Estimates, from a fitted model

For each compound: ML-estimated lattice constant a [angstroms]; ML-estimated Debye temperature Θ_D [K]
Sm2Pt2O7 (Fd-3m) is 10.26 420
SrFeSeF (P4/nmm) is 4.080 270
Ce0.92Gd0.08O2 (Fm-3m) is 5.671 440
Mg5Ga3 (P6_3/mcm) is 8.41 310
Sc2O2Fe2OS2 (I4/mmm) is 3.830 390
SrZn2Bi2 (I4/mmm) is 4.614 170
PdB2C2 (P42/mmc) is 3.468 560
SrCoGe (P4/nmm) is 4.148 250